Q: What does ML-r2SCAN+rVV10 give for Si<sub>0.91</sub>B<sub>0.09</sub>O<sub>1.081</sub>N<sub>0.582</sub> glass (remark: a learned potential made the glass)?
A: The elastic modulus is 117 GPa.

Task: estimate the ML-r2SCAN+rVV10 result for one aluminum and one silicon atom with their lattice sites swapped in AlSi<sub>3</sub>Te<sub>3</sub> in P6<sub>3</sub>/m, No. 176 (charge: 0).
Answer: formation energy of a close antisite pair 0.74 eV

Task: estimate the ML-r2SCAN+rVV10 with HSE06 band edges result for Au(001) on PbO(001) (litharge structure).
Answer: electron barrier height 0.97 eV

Q: What does ML-r2SCAN give for Zr<sub>2</sub>Zn<sub>3</sub>Sn in Fmmm, No. 69?
A: The plasma energy ħω_p is 2.78 eV.

Task: estimate the ML-r2SCAN with HSE06 band edges result for a substitutional cobalt impurity at the gallium site in Sr<sub>5</sub>Ga<sub>6</sub>O<sub>14</sub> in P2<sub>1</sub>/c, No. 14 (Δμ at the growth limit of lowest defect ΔH<sub>f</sub>) (remark: further charges may be stable).
Answer: midgap formation energy 0.45 eV

Q: What does ML-r2SCAN+rVV10 give for Cu(111) on Si3N4(10−10) (β-silicon nitride structure) (remark: this method failed a lab check)?
A: The interfacial work of separation is 1.94 J/m².

Q: What does ML-r2SCAN give for the (0001) surface plane of Rb<sub>2</sub>CrBe<sub>2</sub>Si<sub>2</sub>H<sub>12</sub> in R-3m, No. 166?
A: The ionization potential is 3.11 eV.

Q: What does ML-r2SCAN+rVV10 give for Ba2SbO2GeBr in P21/m?
A: The m<sub>e</sub>* is 0.52 m₀.